Source of all values: a machine-learned model estimating the named method's output, not calculations or measurements. Some random noise has been added.

Result for substitutional Al at the Si(111) face beneath a layer of YTe (remark: an idealized interface), ML-r2SCAN level, interface segregation energy (lowest-energy interface site minus semiconductor bulk site): about -0.8 eV.
Within the ML-HSE06 approximation, the pair binding energy (energy of the isolated neutral defects minus that of the neutral pair) for a complex of interstitial Na and Si on the O sublattice at nearest-neighbour separation in bixbyite In2O3 takes the value about 0.6 eV.
For the binding energy of the added interstitial of a vacancy decorated with four In on adjacent substitutional sites in Si (Fd-3m) with one Zn atom in an interstitial position attached (remark: all defects neutral), ML-HSE06 yields 1.75 eV.
The short answer is that the ML-r2SCAN+rVV10 work of separation for the Bi(0001)/Ti-ended Ti2AlN(0001) (211 MAX structure) stack with 6.5e14 B atoms per square centimetre between the layers (remark: this method has passed no lab check, and failed one on pairs that react) is 1.53 J/m².
Based on ML-HSE06, the defect-defect binding energy for the nearest-neighbour configuration of substitutional Sb on the P site and a single Mn atom replacing Ga in GaP (F-43m) (remark: all defects neutral) is estimated at 0.7 eV.
Property: work of separation (relaxed, with the impurity staying on whichever surface gives the lower energy); system: the interface between Al(111) and Nb-ended NbB2(0001) (aluminium diboride structure) containing 3.4e14 S atoms per square centimetre (remark: not checked against measurements); ML-r2SCAN value: about 2.2 J/m2.
According to ML-r2SCAN, the relaxed film-substrate work of separation for the Ru(0001)-on-SnO2(110) (rutile structure) interface carrying H impurities at 1.2e15 cm⁻² (remark: not checked against measurements) equals about 0.6 J/m².
Density functional theory with ML-HSE06 puts the pairing energy (isolated neutral defects minus neutral pair, positive if bound) for interstitial Al adjacent to Hf at an interstitial site in SiGe at about 1.22 eV.
The interfacial segregation energy (energy at the preferred interface site, taking the semiconductor interior as zero) that ML-r2SCAN assigns to N on a host lattice site at the interface of Yb on Si(111) (remark: an idealized interface) is about -1.6 eV.
Here the relaxed work of adhesion for Ni(001) deposited over N at 0.38 monolayer coverage on TiO2(110) (rutile structure) (remark: not checked against measurements) is given by ML-r2SCAN as 0.3 J/m2.
